* S-In-Se glass (32 at.% In and 29 at.% Se, balance S): ML-r²SCAN with HSE06's shift (remark: a learned potential made the glass; this method failed a lab check) predicted band gap energy by the Tauc method 1.60 eV
* Si36.6Y1.9O31.9N29.5 glass: ML-r²SCAN with HSE06's shift (remark: a learned potential made the glass; this method failed a lab check) predicted band gap energy by the Tauc method 4.93 eV